Machine-learning estimates, not calculations

## hexagonal La$_2$O$_3$, Al$_{\mathrm{La}}$–C$_{\mathrm{O}}$ center
ML-estimated hybrid DFT (HSE06) results
binding energy (positive if they attract) (between neutral defects): 1 eV

## anatase (O$_2$Ti), Mg$_{\mathrm{Ti}}$–Se$_{\mathrm{O}}$ center
surrogate hybrid DFT (HSE06) results
binding energy (positive if they attract) (Mg_Ti(-2) + Se_O(0) → Mg_Ti–Se_O(-2)): 0.17 eV

## 4H-SiC (P63mc), Ga on C's site next to Mg on Si's site
ML-hybrid DFT (HSE06) results
binding energy (positive if they attract) (Fermi level at mid-gap): 0.61 eV

## α-quartz O$_2$Si, P$_{\mathrm{Si}}$–Li$_{\mathrm{i}}$ center
surrogate hybrid DFT (HSE06) results
binding energy (positive if they attract) (P_Si(+1) + Li_i(+1) → P_Si–Li_i(+2)): -1.33 eV

## C-type O$_3$Sc$_2$, Ti$_{\mathrm{Sc}}$–V$_{\mathrm{O}}$ center
ML-estimated hybrid DFT (HSE06) results
binding energy (positive if they attract) (between neutral defects): 0.28 eV

## monoclinic O$_2$Zr, Sn$_{\mathrm{Zr}}$–K$_{\mathrm{i}}$ center
estimated hybrid DFT (HSE06) results
remark: shallow levels aren't counted
transition level below conduction band (+1/-1): 1.25 eV

## GaN, Br$_{\mathrm{N}}$–Ge$_{\mathrm{Ga}}$ center
ML-predicted hybrid DFT (HSE06) results
remark: shallow levels aren't counted
transition level above valence band (+3/+1): 2.12 eV

## AlAs, migration of the N$_{\mathrm{As}}$–V$_{\mathrm{As}}$ pair, 1+ charge state
ML-DFT (r2SCAN) results
migration barrier: 2.59 eV

## cubic In$_2$O$_3$, Ag$_{\mathrm{In}}$–Ga$_{\mathrm{In}}$ center
ML-estimated hybrid DFT (HSE06) results
binding energy (positive if they attract) (Ag_In(+1) + Ga_In(0) → Ag_In–Ga_In(+1)): 0.28 eV

## zinc-blende InP (F-43m), Ga on P's site next to interstitial Cu
estimated hybrid DFT (HSE06) results
binding energy (positive if they attract) (Fermi level at the conduction band's bottom): 0.93 eV

## zircon-type HfO$_4$Si, Sc$_{\mathrm{Si}}$–Ni$_{\mathrm{i}}$ center
ML-predicted hybrid DFT (HSE06) results
binding energy (positive if they attract) (Sc_Si(-1) + Ni_i(+1) → Sc_Si–Ni_i(0)): 0.78 eV

## Si, Fe$_{\mathrm{i}}$–Na$_{\mathrm{i}}$ center
surrogate hybrid DFT (HSE06) results
binding energy (positive if they attract) (between neutral defects): 0.15 eV

## AlN, Ag$_{\mathrm{Al}}$–Sc$_{\mathrm{Al}}$ center
estimated hybrid DFT (HSE06) results
binding energy (positive if they attract) (Ag_Al(+1) + Sc_Al(0) → Ag_Al–Sc_Al(+1)): 0.05 eV

## h-boron nitride (P6_3/mmc), defect pair of F incorporated on the N sublattice and Zn incorporated on the B sublattice
ML-estimated hybrid DFT (HSE06) results
remark: shallow levels aren't counted
transition level below conduction band (0/-1): 1.46 eV

## monoclinic HfO$_2$ (P2$_1$/c, #14), Zr$_{\mathrm{Hf}}$–Mn$_{\mathrm{i}}$ center
ML-predicted hybrid DFT (HSE06) results
binding energy (positive if they attract) (between neutral defects): 0.08 eV

## GeO$_2$ (P4$_2$/mnm, #136), iron interstitial migration, rutile, neutral charge state
estimated hybrid DFT (HSE06) results
migration barrier: 0.36 eV

## beta-N$_4$Si$_3$, Se$_{\mathrm{N}}$–V$_{\mathrm{N}}$ center
ML-hybrid DFT (HSE06) results
binding energy (positive if they attract) (Se_N(+1) + v_N(+1) → Se_N–v_N(+2)): -0.1 eV

## cubic O$_3$Y$_2$ (Ia$\bar{3}$, #206), Ti$_{\mathrm{Y}}$–K$_{\mathrm{i}}$ center
ML-estimated hybrid DFT (HSE06) results
remark: shallow levels aren't counted
transition level above valence band (+1/0): 4.62 eV

## OZn, ruthenium interstitial migration, 1+ charge state
surrogate DFT (r2SCAN) results
migration barrier: 0.83 eV

## ceria (CeO$_2$), La$_{\mathrm{Ce}}$–N$_{\mathrm{i}}$ center
estimated hybrid DFT (HSE06) results
remark: shallow levels aren't counted
transition level above valence band (+1/0): 1.86 eV

## HfO$_4$Zr (Pc, #7), Al$_{\mathrm{Zr}}$–S$_{\mathrm{O}}$ center, compositionally ordered alloy
estimated hybrid DFT (HSE06) results
binding energy (positive if they attract) (Al_Zr(-1) + S_O(0) → Al_Zr–S_O(-1)): 1.02 eV

## alpha-Al$_2$O$_3$ (R$\bar{3}$c, #167), Be$_{\mathrm{Al}}$–Zn$_{\mathrm{Al}}$ center
surrogate hybrid DFT (HSE06) results
remark: shallow levels aren't counted
transition level above valence band (0/-1): 1.31 eV

## diamond (C), Mn on C's site next to interstitial Cl
ML-hybrid DFT (HSE06) results
remark: shallow levels aren't counted
transition level above valence band (0/-1): 4.51 eV

## Ge, substitutional sulfur neighboring vanadium in an interstitial position
ML-estimated hybrid DFT (HSE06) results
binding energy (positive if they attract) (S_Ge(0) + vanadium_i(+1) → S_Ge–vanadium_i(+1)): 1.37 eV